Y₃ZnAlS₇ (P6₃, hexagonal) | ML-r²SCAN | estimated bandgap energy 2.67 eV
Sr₇Ca₁₆BeF₄₈ (Cm, monoclinic) | ML-r2SCAN0 | estimated bandgap energy 7.71 eV
Sc3AgAu2Zn2In (Amm2) | ML-r²SCAN | estimated bandgap energy 0.00 eV
VRuPt₆ (Fm3̄m, cubic) | ML-r²SCAN | estimated bandgap energy 0.00 eV
TaGa₂ (Cmcm, orthorhombic) | ML-r²SCAN | estimated bandgap energy 0.00 eV
BaMgAg4Sn2 (R-3m) | ML-r²SCAN | estimated bandgap energy 0.00 eV
CaYZn₁₀ (Pmmm, orthorhombic) | ML-r²SCAN | estimated bandgap energy 0.00 eV
NaAl₅P₄Te₂ (P3̄m1, trigonal) | ML-r2SCANh | estimated bandgap energy 1.20 eV